Surrogate-model predictions

Pm-3n Nb3Ge(100) on Fm-3m ZrN(100) / estimated r2SCAN+rVV10 / work of separation: 2.67 J/m2
monoclinic Ir$_4$Si$_5$(001) on a tetragonal ZrH$_2$(101) substrate / estimated r2SCAN+rVV10 / work of separation: 3.27 J/m2
P63/mmc Ti3AlC2(0001) on P-421m BaTe3(100) / estimated r2SCAN+rVV10 (remark: this method failed a lab check: work of separation) / work of separation: 3.26 J/m2
BaWO$_4$(001) with an Y(0001) overlayer / estimated r2SCAN+rVV10 (remark: this method failed a lab check: a work of adhesion's change between two substrates) / work of separation: 1.28 J/m2
orthorhombic Fe$_3$Al$_2$Si$_4$(010) on a cubic YH$_2$(110) substrate / estimated r2SCAN+rVV10 / work of separation: 2.54 J/m2
tetragonal Hf$_5$Te$_4$(100) on a tetragonal NbAs(001) substrate / estimated r2SCAN+rVV10 / work of separation: 2.01 J/m2
hexagonal Ni$_3$N(0001) on a rhombohedral Ni$_3$S$_2$(10$\bar{1}$1) substrate / estimated r2SCAN+rVV10 / work of separation: 2.83 J/m2
cubic LaMg$_2$(111) on a cubic Ti$_3$InN(111) substrate / estimated r2SCAN+rVV10 / work of separation: 2.49 J/m2
cubic InTe(100) on a monoclinic NdS$_2$(100) substrate / estimated r2SCAN+rVV10 (remark: this method failed a lab check: work of separation) / work of separation: 0.55 J/m2
hexagonal CdSe(0001)A on a cubic GaSb(111)A substrate / estimated r2SCAN+rVV10 / work of separation: 0.9 J/m2
RhSi(001) with a Re(0001) overlayer / estimated r2SCAN+rVV10 (remark: this method has passed no lab check, and failed one on pairs that react) / work of separation: 4.02 J/m2
hexagonal Pd$_2$Si(10$\bar{1}$0) on an orthorhombic Zr$_2$Se(010) substrate / estimated r2SCAN+rVV10 / work of separation: 3.44 J/m2
cubic PrHg(111) on a rhombohedral CaSnO$_3$(0001) substrate / estimated r2SCAN+rVV10 (remark: this method failed a lab check: work of separation) / work of separation: 1.8 J/m2
Pna21 LiB3O5(100) on F-43m ZnTe(110) / estimated r2SCAN+rVV10 / work of separation: 0.6 J/m2
cubic Rh(100) on an orthorhombic Bi$_2$GeO$_5$(100) substrate / estimated r2SCAN+rVV10 (remark: this method failed a lab check: work of separation) / work of separation: 1.96 J/m2
orthorhombic Ga(111) on a cubic BaZrO$_3$(110) substrate / estimated r2SCAN+rVV10 (remark: this method failed a lab check: work of separation) / work of separation: 1.26 J/m2